Estimates from a network trained on simulations for known or invented materials.

La3MoO6 (#2) was studied in ML-r2SCAN and HSE06, where its ε∞ equals 4.4.